Within ML-r2SCAN+rVV10 with HSE06 band edges, a P-3m1 La2O3(01-11)/P-31m SrSb2O6(10-11) heterostructure is found to have a valence offset (film less substrate) of 1.46 eV.
Within ML-r2SCAN with HSE06 band edges, Si(110) covered by Ti3Rh5, with interfacial H (remark: this method failed a lab check) is found to have an electron barrier of 0.60 eV.
Within ML-r2SCAN, Ba1 N4 U2 in Fd-3m (remark: without LO-TO splitting) is found to have a top optical phonon of 680 cm⁻¹.
Pbam Ca2SnO4(111) on Pa-3 RuSe2(100) was studied in ML-r2SCAN+rVV10 with HSE06 band edges, where its valence offset (film less substrate) equals -1.57 eV.
Yb on Cu's site in Cu2ZnSiSe4 in Pmn21 (in the growth that favours it most) was studied in ML-r2SCAN with HSE06 band edges (remark: further charges may be stable), where its formation energy with Fermi level in mid gap equals 2.03 eV.
In1 Ir2 Y2 in Immm was studied in ML-r2SCAN, where its bulk modulus equals 123 GPa.
Te on As's site in Na3GaAs2 in P-1 was studied in ML-HSE06 (remark: further charges may be stable), where its transition level above valence band (+1/0) equals 1.08 eV.
monolayer Bi2Se3 on Pb(110) was studied in ML-r2SCAN+rVV10, where its unrelaxed work of separation equals 0.47 J/m².
glassy Ti65As31Ge4 was studied in ML-r2SCAN+rVV10 (remark: a learned potential made the glass), where its Young's modulus equals 129 GPa.
Co1 O9 Se3 Sr2 in P-1 was studied in ML-r2SCAN+U and HSE06, where its static permittivity equals 8.6.
As2 Be2 Mg1 in C2/m was studied in ML-r2SCAN+rVV10, where its mean lattice thermal conductivity with one isotope of each element at 300 K by the Boltzmann equation in r2SCAN equals 6.5 W/(m K).
Interstitial O in Co2O3 in Ia-3 was studied in ML-HSE06 (remark: further charges may be stable), where its transition level above valence band (+1/0) equals 0.76 eV.
Within ML-r2SCAN, amorphous SiO2/HfO2 with an oxide layer of 50% Dy and 50% Po (remark: a learned potential made the glass; this method failed a lab check; the HfO2 is largely crystalline) is found to have a threshold shift of -0.721 V.
Within ML-r2SCAN, the amorphous SiO2/HfO2 interface modified by an oxide layer of 75 at.% B and 25 at.% Ba on a cation basis (remark: a learned potential made the glass; this method failed a lab check; the HfO2 is largely crystalline) is found to have a threshold shift of -0.684 V.
PrSc3O6 in Ia-3 was studied in ML-r2SCAN, where its mean lattice thermal conductivity with one isotope of each element at 300 K by the Boltzmann equation in r2SCAN equals 4.7 W/(m K).
Within ML-r2SCAN, RaInF5 in Immm is found to have a hole mass of 3.7 m_e.
Ag1 La2 Na3 O5 in P-1 was studied in ML-r2SCAN, where its mean lattice thermal conductivity with one isotope of each element at 300 K by the Boltzmann equation in r2SCAN equals 2.51 W/(m K).
C10H6N2S3 in P21 was studied in ML-r2SCAN+rVV10, where its energy of formation equals 0.13 eV per atom.
Ag2 Cd1 In2 S5 in Cmc21 was studied in ML-r2SCAN, where its predicted band gap equals 0.70 eV.
O4 Sn1 Ti1 in I41md (at a temperature of 300 K) was studied in ML-r2SCAN, where its isotopically pure lattice thermal conductivity equals 5.6 W/(m K).
monolayer MoS2 on NiAl(110) was studied in ML-r2SCAN+rVV10, where its unrelaxed work of separation equals 0.82 J/m².
Cd(0001) on NaTaO3(010) (orthorhombic perovskite structure) was studied in ML-r2SCAN+rVV10 with HSE06 band edges, where its electron barrier equals 0.46 eV.
Within ML-PBEsol+U, Cl1 F2 O3 Y3 in P-3m1 (remark: without LO-TO splitting) is found to have a top optical phonon of 549 cm⁻¹.
Within ML-r2SCAN+rVV10, C2/c SnNb2O6(100) deposited on Imma NiFe2O4(100) [spinel (110)] (remark: this method failed a lab check) is found to have a work of separation of 1.12 J/m².